Estimates, from a fitted model

For each compound: ML-estimated volume per atom V₀ [Å³/atom]; ML-estimated total thermal conductivity [W/(m K)]
AgLiH$_4$SO$_5$ is 10.25, 0.67
DyBiTe$_2$O$_9$ is 13.41, 1.54
S$_5$H$_8$Cl$_4$ (I-4, No. 82) is 16.98, 1.65
Rb$_2$ZnC$_4$N$_4$ is 23.4, 1.76
K$_2$Mn$_2$Pd$_3$F$_{12}$ is 14.78, 1.97
LaAlCd is 25.6, 2.04
Ag2Hg7As4Zn6 is 21.6, 0.83
AsH$_3$Br$_3$N (P-1, No. 2) is 19.55, 1.04
Gd$_2$GeAu$_2$ is 22.1, 10.3
Te$_2$Se$_2$BrClO$_4$ is 20.7, 1.05
Cd$_2$Mo$_3$N is 15.13, 11.2
KTbEuS$_3$ is 26.6, 1.92
Rb$_4$(ZrSe$_5$)$_3$ is 29.7, 0.88
BaSr$_3$P$_2$O is 27.1, 1.09
MnGa$_{0.04}$Al$_{1.96}$O$_4$ is 9.93, 7.9
K$_2$Sc$_{18}$Ge$_{17}$ is 20.2, 8.7
Cr$_4$GaNiS$_8$ is 17.20, 2.96
CdH$_8$PN$_6$ClO$_3$ is 10.48, 0.90
ZnCu$_2$Ti is 13.42, 24.2
Nd$_3$Ge$_2$S$_8$Br is 23.5, 0.93
Li4In2P3O12 is 11.16, 3.35
BaSe$_{0.5015}$S$_{2.26}$Te$_{0.0885}$Fe$_2$ is 22.7, 1.36
CaB$_2$O$_2$ is 11.34, 8.8
FeP$_6$H$_{20}$C$_4$N$_4$O$_{18}$ is 9.40, 1.91